orthorhombic BaSc2Cu4Si4 (Immm, orthorhombic) | ML-r²SCAN | second-order elastic constant C11 189 GPa
monoclinic TiPt6Zn5 (C2/m, monoclinic) | ML-r²SCAN | second-order elastic constant C11 299 GPa
Ba5TeAl8 (P4/mmm) | ML-r²SCAN | second-order elastic constant C11 68 GPa
Ca2Au4Zn3Ge (P-4m2) | ML-r²SCAN | second-order elastic constant C11 102 GPa